Sc$_{3}$Se$_{2}$S in P$\bar{3}$m1, No. 164 | ML-r²SCAN | absorption of a small sphere in water (400 to 700 nm): 45.0 μm²/μm³
AlAg$_{3}$Sn$_{15}$Rh$_{5}$ in I$\bar{4}$m2, No. 119 | ML-r²SCAN | absorption of a small sphere in water (400 to 700 nm): 12.4 μm²/μm³
manganese gold telluride (Mn2AuTe6) in P2_1/c, monoclinic | ML-r²SCAN | absorption of a small sphere in water (400 to 700 nm): 16.7 μm²/μm³
ScCu$_{4}$Si$_{2}$ in P4$_{2}$/mnm, No. 136 | ML-r²SCAN | absorption of a small sphere in water (400 to 700 nm): 18.1 μm²/μm³
BaSrAg$_{4}$ in I4/mmm, No. 139 | ML-r²SCAN | absorption of a small sphere in water (400 to 700 nm): 35.3 μm²/μm³
La2NiGa3 in Cm | ML-r²SCAN | absorption of a small sphere in water (400 to 700 nm): 13.5 μm²/μm³
Mo$_{3}$GeN in Cmcm, No. 63 | ML-r²SCAN | absorption of a small sphere in water (400 to 700 nm): 12.3 μm²/μm³
Ti2Pt2Ca in P4/mbm | ML-r²SCAN | absorption of a small sphere in water (400 to 700 nm): 18.1 μm²/μm³
La$_{2}$CuZnSi$_{2}$ in P$\bar{6}$m2, No. 187 | ML-r²SCAN | absorption of a small sphere in water (400 to 700 nm): 15.8 μm²/μm³
PrMoN$_{2}$ in Pnma, No. 62 | ML-r²SCAN | absorption of a small sphere in water (400 to 700 nm): 11.0 μm²/μm³
Ca$_{2}$AgAl$_{4}$Si$_{3}$ in P$\bar{4}$m2, No. 115 | ML-r²SCAN | absorption of a small sphere in water (400 to 700 nm): 11.8 μm²/μm³
La$_{2}$MgRh$_{3}$Ge$_{4}$ in P$\bar{4}$m2, No. 115 | ML-r²SCAN | absorption of a small sphere in water (400 to 700 nm): 22.3 μm²/μm³
Nb$_{2}$VMo$_{5}$Ir$_{8}$ in P4$_{2}$/mmc, No. 131 | ML-r²SCAN | absorption of a small sphere in water (400 to 700 nm): 7.59 μm²/μm³
La2PdGa2 in C2/m | ML-r²SCAN | absorption of a small sphere in water (400 to 700 nm): 21.0 μm²/μm³
Pd$_{6}$PtAg$_{2}$ in C2/m, No. 12 | ML-r²SCAN | absorption of a small sphere in water (400 to 700 nm): 17.1 μm²/μm³
MgAu$_{2}$Bi$_{2}$ in P4/mbm, No. 127 | ML-r²SCAN | absorption of a small sphere in water (400 to 700 nm): 12.6 μm²/μm³
La$_{6}$Be$_{4}$Ni$_{3}$Pt$_{3}$ in R3, No. 146 | ML-r²SCAN | absorption of a small sphere in water (400 to 700 nm): 17.7 μm²/μm³
Zr3Se in I-4 | ML-r²SCAN | absorption of a small sphere in water (400 to 700 nm): 13.9 μm²/μm³
Y4VAu in C2/c | ML-r²SCAN | absorption of a small sphere in water (400 to 700 nm): 20.1 μm²/μm³
Sr$_{2}$Ag$_{2}$Ge$_{3}$ in C2/m, No. 12 | ML-r²SCAN | absorption of a small sphere in water (400 to 700 nm): 16.5 μm²/μm³
Mg2BiIr3 intermetallic in P4/mmm, tetragonal | ML-r²SCAN | absorption of a small sphere in water (400 to 700 nm): 14.7 μm²/μm³
MgNb$_{2}$MoB$_{4}$ in Pmma, No. 51 | ML-r²SCAN | absorption of a small sphere in water (400 to 700 nm): 11.5 μm²/μm³
ScWCS in P$\bar{3}$m1, No. 164 | ML-r²SCAN | absorption of a small sphere in water (400 to 700 nm): 15.1 μm²/μm³
CeNiP in P6$_{3}$/mmc, No. 194 | ML-r²SCAN | absorption of a small sphere in water (400 to 700 nm): 16.4 μm²/μm³